ML estimates for known or invented materials (not calculations).

monoclinic TiNbFe₅Rh₃ in Cm, monoclinic, neutral vacant Nb site, in the niobium-rich limit by ML-r²SCAN -> ΔEf 2.29 eV
rhombohedral Mo₂Si in R3̄m, rhombohedral by ML-r²SCAN -> modulus of rigidity 116 GPa
orthorhombic LiNd₃Hg₂ in Cmmm, orthorhombic, interchange of one Hg atom and one Li atom, charge: 0 by ML-r²SCAN -> antisite pair formation energy (nearby sites) -0.07 eV
HfS₃(001) (P2₁/m) deposited on CrN(100) (Fm3̄m) by ML-r2SCAN+rVV10 (remark: this method failed a lab check) -> separation work 0.78 J m⁻²
melt-quenched amorphous Ga₁₇Sb₁₆Te₁₁Se₅₆ by ML-HSE06 (remark: a learned potential made the glass) -> predicted Eg (without band tails) 1.75 eV
orthorhombic Mg₃OS₂ in Immm, orthorhombic, (010) surface plane, from the bulk band edges by ML-HSE06 -> ionization energy 5.63 eV
rhombohedral Hf₃Tc₉O₄ in R32, rhombohedral, (101̄4) surface plane by ML-r²SCAN -> vacuum work function 4.10 eV
Pn-3m Ag2O(100) on Pm-3m BaSnO3(100) by ML-r2SCAN+rVV10 with HSE06 band edges -> barrier height for holes going from the film to the substrate 1.02 eV
amorphous SiO₂/HfO₂ gate stack with 10.9×10¹⁴ cations/cm² in its 50% Nb–50% Sr oxide dipole layer by ML-r²SCAN (remark: a learned potential made the glass; this method failed a lab check; the HfO2 is largely crystalline) -> shift in threshold voltage -0.678 V
tetragonal Ca₅Pd₄Zn in P4/mmm, tetragonal by ML-r²SCAN -> bulk modulus B 53 GPa
melt-quenched amorphous 82.9ZnO·10.5Ta₂O₅·6.6ZrO₂ by ML-r2SCAN with HSE06's shift (remark: a learned potential made the glass; this method failed a lab check) -> predicted optical band gap (Tauc) 3.62 eV
CaSnSe2 in P4/nmm, (001) surface by ML-r2SCAN+rVV10 -> ionization energy 4.33 eV
C in hcp Co at 600 K by ML-r²SCAN -> GB segregation free energy -0.56 eV
orthorhombic CdAmTiSbO₇ in Imma, orthorhombic by ML-HSE06 -> predicted band gap Eg 2.48 eV
melt-quenched amorphous Ta₉Ge₃₆As₈Te₁₄Se₃₃ by ML-r2SCAN+D3 (remark: a learned potential made the glass) -> formation energy E_f -0.18 eV atom⁻¹
monoclinic K₃Na₃Ca₄Nb₂Se₁₂ in C2/m, monoclinic by ML-r2SCAN+rVV10 -> bulk modulus B 32.8 GPa
orthorhombic La₆CuZn₂ in Immm, orthorhombic by ML-r²SCAN -> plasma frequency ωp 1.84 eV
HfFeIrZn in Pmmm by ML-r²SCAN -> modulus of rigidity 67 GPa
amorphous Si60Al26Y14 oxide by an ML model of a learned potential -> mass per unit volume 2.74 g cm⁻³
cubic Ru₂MnAl in Fm3̄m, cubic, (111) surface plane by ML-r²SCAN -> vacuum work function 4.34 eV
amorphous B95P5 oxynitride with 25% N by ML-r²SCAN (remark: a learned potential made the glass) -> DC dielectric constant 4.05
KAsTe in I-4, (110) surface by ML-r2SCAN+rVV10 -> ionization energy 4.26 eV
monoclinic Li₄NiCuO₆ in C2, monoclinic by ML-HSE06 -> predicted band gap Eg 1.74 eV
triclinic CoV₃O₈ in P1, triclinic by ML-r2SCAN+U (remark: without LO-TO splitting) -> highest Γ-point phonon frequency 944 1/cm
Sc5Ag in Cmmm, (130) surface by ML-r²SCAN -> vacuum work function 3.29 eV
cubic Ti₂Mo₂C₃ in F4̄3m, cubic, (110) surface plane by ML-r²SCAN -> vacuum work function 3.80 eV
BL Ti₂TeS₂ by ML-r2SCAN+rVV10 (remark: this method failed a lab check) -> interfacial work of separation 0.342 J m⁻²
Nb₃B₂(111) (P4/mbm) deposited on Li₂Te(111) (Fm3̄m) by ML-r2SCAN+rVV10 (remark: this method failed a lab check) -> separation work 1.15 J m⁻²
phenakite (beryllium silicate), (213̄1) surface plane by ML-r²SCAN -> ionization energy 7.22 eV
rhombohedral FrK₂Cu₃As₂ in R3̄m, rhombohedral, Cu antisite on the K site, optimal growth conditions for forming the defect by ML-r2SCAN with HSE06 band edges (remark: further charges may be stable) -> ΔHf (EF = E_VBM + Eg/2) 1.07 eV
TiNi6Zn in P4/mmm by ML-r²SCAN -> bulk modulus B 204 GPa
monoclinic LaMg₆Sc₂MoN₉ in P2₁/m, monoclinic, vacant Mo site by ML-r2SCAN with HSE06 band edges (remark: further charges may be stable) -> acceptor ionization energy (0/1-) 1.79 eV